Learned estimates of DFT results (not first-principles results)

Mn3In2Br8 (C2/m) was studied in ML-r2SCAN+U+rVV10, where its vibrational free energy at 100 K equals 7.9 meV atom⁻¹.